Machine-learning estimates, not calculations

Compound, Space group, System, Method, Remark, Result
bulk 2H-MoS2, -, 1NN complex of substitutional As on the S site with Ga at a site normally held by Mo, estimated HSE06, shallow levels aren't counted, (-2/-3) level measured from the valence band maximum 1.19 eV
sinoite (Si2N2O), -, V_Si-Ni_i complex, ML-predicted HSE06, shallow levels aren't counted, -2/-3 level relative to the VBM 4.84 eV
2H-WS2, -, N atom occupying a S site next to a Si atom occupying a W site, ML-HSE06, -, neutral binding energy 0.09 eV
germanium, -, one N atom in an interstitial position paired with N substituting for Ge at nearest-neighbour distance, ML-estimated HSE06, -, binding energy in the neutral charge state 2.08 eV
zircon-type HfSiO4, -, Cl atom occupying an O site paired with La replacing a Hf atom, surrogate HSE06, -, fixed-charge binding energy for Cl_O(+1) + La_Hf(0) → Cl_O–La_Hf(+1) 0.6 eV
α-Al2O3, -, Si on the Al site beside an In atom occupying an Al site, ML-predicted HSE06, shallow levels aren't counted, +1/-1 thermodynamic level (from VBM) 6.77 eV
"Hf0.5Zr0.5O2 in hafnia's polar orthorhombic form, with Hf and Zr in alternate (001) planes", -, Li on Hf's site next to Y on Zr's site, ML-HSE06, -, binding energy (positive if they attract) (between neutral defects) 1.18 eV
rhombohedral LaAlO3, -, niobium on the aluminum site paired with interstitial chlorine, ML-estimated HSE06, -, fixed-charge binding energy for Nb_Al(+2) + Cl_i(+1) → Nb_Al–Cl_i(+3) 0.02 eV
β-Ga2O3, C2/m, "interstitial lithium paired with an extra, interstitial oxygen atom", ML-HSE06, shallow levels aren't counted, transition level for +2/+1 relative to the VBM 0.97 eV
low quartz (SiO2), -, C on Si's site next to Fe on Si's site, surrogate HSE06, -, pair binding energy at total charge -2 0.66 eV
anatase (TiO2), -, Al at a site normally held by Ti adjacent to the Ta_Ti substitutional defect, estimated HSE06, -, binding energy (positive if they attract) (between neutral defects) 3.02 eV
TaN, P-6m2, "vacancy-mediated Ga diffusion, WC-type, on N's site, paired with a vacancy of N", estimated r2SCAN, -, diffusion barrier 4.99 eV